formula & functional & remark & result \\
\hline
Se$_{41}$As$_{28}$Sb$_{26}$Si$_{5}$ glass & ML-r2SCAN+D3 & a learned potential made the glass & estimated gap without tail states 1.40 eV \\
Ta$_{2}$O$_{5}$–SiO$_{2}$–Al$_{2}$O$_{3}$–SrO glass (30.3 mol% Ta$_{2}$O$_{5}$, 52.4 mol% SiO$_{2}$, 7.6 mol% Al$_{2}$O$_{3}$, 9.7 mol% SrO) & ML-r²SCAN & a learned potential made the glass & estimated bandgap energy with band tails included 3.87 eV \\
S$_{54}$As$_{21}$Se$_{14}$Ga$_{8}$Ge$_{3}$ glass & ML-HSE & a learned potential made the glass & estimated gap without tail states 2.39 eV \\
SrO–SiO$_{2}$ glass (59 mol% SrO, 41 mol% SiO$_{2}$) & ML-r²SCAN & a learned potential made the glass & estimated bandgap energy with band tails included 4.04 eV \\
SiO$_{2}$–Al$_{2}$O$_{3}$–Ta$_{2}$O$_{5}$ glass (72.6 mol% SiO$_{2}$, 15.3 mol% Al$_{2}$O$_{3}$, 12.1 mol% Ta$_{2}$O$_{5}$) & ML-r²SCAN & a learned potential made the glass & estimated bandgap energy with band tails included 3.80 eV \\
Ge$_{38}$Se$_{36}$Te$_{15}$Si$_{11}$ glass & ML-r2SCAN+D3 & a learned potential made the glass & estimated gap without tail states 1.37 eV \\
Te$_{75}$As$_{19}$Ga$_{6}$ glass & ML-r2SCAN+D3 & a learned potential made the glass & estimated gap without tail states 0.92 eV \\
amorphous Ge32Ga15Sb7S32Te14 & ML-HSE & a learned potential made the glass & estimated gap without tail states 1.73 eV \\